These calculated values have been blurred a little, so none is exact.

Evaluating the barrier height for holes going from WTeS to PtSe2 for a PtSe2/WTeS van der Waals heterostructure (remark: this method failed a lab check: barrier for holes) with approximate r²SCAN+rVV10 with HSE06 band edges gives about 0.03 eV.
When magnesium incorporated on the hafnium sublattice next to a lithium interstitial defect in monoclinic HfO2 (P2_1/c) is treated with approximate HSE06, the metastable acceptor level (0/−) below E_c is 5.16 eV.
The approximate HSE06 result for the E_m along [0 1 0] of H migration by the interstitial mechanism in Al2O3 (C2/m, θ-phase, charge -1) is 1.55 eV.
In the approximate r2SCAN description of interstitial indium (In(i)) diffusion in tetragonal SnO (q = +1), the (0 0 1) in-plane migration barrier is 0.66 eV.
We report the approximate r2SCAN E_mig for 3D diffusion for diffusion of the Al(Au)-V(Au) complex in fcc Au as 0.6 eV.
The value we adopt for the approximate HSE06 E_b (energy cost of separating the pair) for neutral defects of lanthanum incorporated on the hafnium sublattice next to silicon incorporated on the hafnium sublattice in HfZrO4 (Pc, ordered alloy) is about 1.33 eV.
Note that the approximate r2SCAN segregation energy E_seg from the In0.5Al0.5As interior for the Ge-on-Al or Ge-on-In substitutional defect at the interface of In0.5Al0.5As on (001) InP (2D concentration of 0.72×10¹⁴ atoms per cm²) is about -0.01 eV.
The approximate r2SCAN value of the upper-bound estimate of the (2 0 -1) in-plane migration energy barrier for interstitial chlorine (Cl(i)) diffusion in β-Ga2O3 (q = +1) is about 1.86 eV.
The impurity transfer energy from bulk GaN to bulk Al0.25Ga0.75N obtained with approximate HSE06 for Be in place of Al or Ga at the interface of Al0.25Ga0.75N on GaN(0001) (2.85×10¹⁴ per cm²) is about 0.0 eV.
Using approximate HSE06, we find that the E_b (energy cost of separating the pair) for (Sn(C)–V(C))⁺ formed from Sn(C)⁰ + V(C)⁺ for the tin–vacancy pair in cubic diamond (C) is about 9.61 eV.
Modelling aluminum incorporated on the silicon sublattice next to boron incorporated on the silicon sublattice in sinoite (Si2N2O) with approximate HSE06, one finds that the E_b (energy cost of separating the pair) for neutral defects is 1.05 eV.
System: strontium incorporated on the hafnium sublattice next to strontium incorporated on the hafnium sublattice in HfZrO4 (Pc, ordered alloy) (remark: Sr_Hf–Sr_Hf(-4) can rearrange into a lower defect); functional: approximate r2SCAN; E_b (energy cost of separating the pair) for (Sr(Hf)–Sr(Hf))⁴⁻ formed from Sr(Hf)²⁻ + Sr(Hf)²⁻: -0.4 eV.
The approximate r2SCAN value of the ΔE (substituting for Si in Si0.75Ge0.25 atomic layer 2, relative to the main interface site) for substitutional Ga on Ge or Si sites at the Si0.75Ge0.25/Si(110) interface (2D concentration of 1.19×10¹⁴ atoms per cm²) (remark: the alloy is an ordered stand-in) is about 0.0 eV.
